Estimates, from a fitted model

For each compound: ML-estimated in-plane lattice constant [ångströms]; ML-estimated modulus of rigidity [GPa]
yttrium aluminum gallium silicide (YAlGa₃Si) (I4/mmm, no. 139) | 4.72 39.3
intermetallic SnPdRh₂ (Fm3̄m, no. 225) | 5.71 64
intermetallic VOs₀.₈₅Ru₀.₁₅ (P4/mmm, no. 123) | 2.91 121
P6/mmm PrInGa | 4.42 42.5
cesium sodium aluminum chloride (Cs₂NaAlCl₆) (Fm3̄m, no. 225) | 10.6 11.5
BCuPt₆ (Pm3̄m, no. 221) | 5.02 72
intermetallic CaZr₂ (Fd3̄m, no. 227) | 7.6 24.6
potassium ytterbium phosphide (KYb₂P₂) (I4/mmm, no. 139) | 4.73 24.4
R-3m YMgPO | 3.85 64
W₁.₇Mn₃.₃SiB₂ (I4/mcm, no. 140) | 5.61 137
intermetallic Ir₀.₇₁Os₀.₂₉ (P6₃/mmc, no. 194) | 2.94 241
P-3m1 Mg2PrBi2 | 4.78 26.7
intermetallic Ru₀.₈Hf₀.₂ (P6₃/mmc, no. 194) | 4.55 105
lanthanum cobalt oxide (La₃Co₅O₁₂) (Ia3̄d, no. 230) | 10.5 67
barium niobium nitride (Ba₂NbN₃) (Fm3̄m, no. 225) | 7.0 33.0
intermetallic GdIr₄In₆ (I4̄2m, no. 121) | 8.6 52